All results below come from a machine-learned surrogate that estimates what the named method would give; none is a calculation or measurement. Some random noise has been added.

Result for the nearest-neighbour pair of the Sn_Sr substitutional defect and substitutional Te on the O site in tetragonal SrTiO3 (remark: all defects neutral), ML-estimated HSE06 level, defect-defect binding energy: 1.0 eV.
The ML-estimated HSE06 prediction for the binding energy (energy released when two neutral defects form a neutral pair) of Al at a site normally held by Si and an extra Pd atom between lattice sites in adjacent positions in the silicon lattice is 1.4 eV.
For a substitutional Sn atom at the interface between CuGa2 (relaxed from COD 1524302) and Si(111) (remark: an idealized interface), ML-estimated r2SCAN gives the best-site segregation energy (interface minus semiconductor interior) as 0.0 eV.
The short answer is that the ML-estimated r2SCAN work of separation (relaxed, with the impurity staying on whichever surface gives the lower energy) for A-type sesquioxide-type La2O3(0001) coated with Nb(110), with 6.4 atoms/nm² of N at the boundary (remark: not checked against measurements) is 1.5 J/m2.
Note on an extra H atom between lattice sites and the Ni_i defect side by side in InP: neutral-pair binding energy (positive when the pair is more stable than its separate neutral parts) with ML-estimated HSE06 is 1.30 eV.
In ML-estimated r2SCAN+rVV10, the relaxed separation energy per unit area associated with the Ir(111)/Pt-ended PtCoO2(0001) (delafossite structure) junction incorporating an amount of F equivalent to 3/4 ML (remark: this method has passed no lab check, and failed one on pairs that react) is 2.0 J/m2.
We consider Mo(110)/Sr-ended orthorhombic perovskite-type SrHfO3(101) with 9.0e14 F atoms per square centimetre between film and substrate (remark: this method failed a lab check: a work of adhesion's change between two substrates), for which the ML-estimated r2SCAN+rVV10 relaxed work of separation (impurity left on the energetically preferred surface) is 0.89 J/m2.
The ML-estimated r2SCAN data give the segregation energy (best interface site versus semiconductor bulk, negative values favour pile-up) for Cr on Ge(001) with a substitutional Zn atom at the interface (remark: an idealized interface) as -0.7 eV.
We report the ML-estimated r2SCAN segregation energy for Bi on a host lattice site at the plane of contact between NbPtSi and Ge(001) (remark: an idealized interface) as -1.51 eV.
The short answer is that the ML-estimated r2SCAN+rVV10 relaxed work of separation (cost per unit area of detaching the film, with the impurity on the more favourable face) for the V(110)/Zr-ended Zr2SnC(0001) (211 MAX structure) stack with an amount of Ti equivalent to 0.69 ML between the layers (remark: this method has passed no lab check, and failed one on pairs that react) is about 3.64 J/m2.
System: the CuAu(101)/TaN(110) (rock salt structure) interface after the addition of H impurities at 2.4e14 cm⁻² (remark: this method has passed no lab check, and failed one on pairs that react); functional: ML-estimated r2SCAN+rVV10; impurity-modified work of separation: about 2.1 J/m².
For a system consisting of the 1NN complex of one Zr atom in an interstitial position with Bi on the Si sublattice in SiGe, the ML-estimated HSE06 defect binding energy (pair and separate parts all uncharged, positive means bound) is about 0.2 eV.
Using ML-estimated HSE06, we find that the complex binding energy (sum of the two neutral formation energies minus that of the neutral pair) for the Cl_i defect immediately neighbouring an extra Ni atom between lattice sites in Ge (Fd-3m) is 0.5 eV.
